Calculated results with some random noise added

[approximate HSE06] 4H-SiC, P substituting for Si in the first coordination shell of S on the C sublattice: stabilization energy of the pair in P_Si(+1) + S_C(+1) → P_Si–S_C(+2) = -0.16 eV